Approximate values from a learned model for real and hypothetical materials.

- ScHfAs2 (scandium hafnium arsenide) (R-3m): ML-r²SCAN ωp,max 5.21 eV
- Ca6Ni2Ge (Immm): ML-r²SCAN ωp,max 2.31 eV
- La-Rh-Zn-Sn compound La2Rh6ZnSn (C2/m): ML-r²SCAN ωp,max 2.68 eV
- Cr-In-Pt-Au compound Cr4In3Pt8Au (Imm2): ML-r²SCAN ωp,max 3.18 eV